However they are worded, all statements below give machine-learned estimates of the named method's results, not calculations or measurements. Some random noise has been added.

Here the pairing energy (isolated neutral defects minus neutral pair, positive if bound) for an interstitial Pt atom adjacent to Co on the Si sublattice in silicon is given by ML-predicted HSE06 as 1.8 eV.
Estimated neutral complex binding energy for SiGe, ordered as zinc blende (the real alloy is random) with the Cr_Si substitutional defect sitting right next to Li substituting for Si (ML-predicted HSE06): 0.9 eV.
Density functional theory with ML-predicted HSE06 puts the total cluster binding energy for a dopant-vacancy complex of composition Sb2PV in Si (remark: all defects neutral) at about 4.9 eV.
If you need the pair binding energy for the nearest-neighbour configuration of an extra Au atom between lattice sites and an extra O atom between lattice sites in Si (Fd-3m) (remark: all defects neutral), ML-predicted HSE06 gives about 0.8 eV.
Estimated neutral-pair binding energy (positive when the pair is more stable than its separate neutral parts) for P at a site normally held by Ge in the first coordination shell of one Ni atom in an interstitial position in SiGe (ML-predicted HSE06): 0.47 eV.
With the ML-predicted HSE06 functional, the complex binding energy (sum of the two neutral formation energies minus that of the neutral pair) for the Cr_i defect paired with the Nb_i defect at nearest-neighbour distance in SiGe works out to about 0.3 eV.
Question: For a complex of substitutional vanadium on the Si site and the Hf interstitial at nearest-neighbour separation in SiGe, what is the pair dissociation energy (energy needed to split the neutral pair into isolated neutral defects) in ML-predicted HSE06? Answer: about 2.0 eV.
As for an interstitial O atom attached to a complex of one vacancy and two Mg on adjoining lattice sites in Si, the incremental binding energy (separate cluster and interstitial minus the combined complex, all neutral) with ML-predicted HSE06 comes out at about 2.03 eV.
For an interstitial Cr atom bound to a single N3V defect in silicon (remark: all defects neutral), ML-predicted HSE06 gives the binding energy of the added interstitial as 0.96 eV.
Turning to the defect in Si (Fd-3m) made by adding a single Cl interstitial to a vacancy with four As on neighbouring lattice sites, the ML-predicted HSE06 trap binding energy (last interstitial only, all species neutral, positive if trapped) amounts to 1.10 eV.
